Machine-learning estimates, not calculations

* 4H-SiC, Cd(Si) diffusing via V(Si) [-2]: ML-HSE06 long-range migration barrier 3.97 eV